Neural-network predictions for known or invented materials (not calculations)

When Pd5InGe (P4/mmm) is calculated with ML-DFT-r2SCAN, the L* is 83.
When Th2PdZn16 (R3m) is calculated with ML-DFT-r2SCAN, the L* is 84.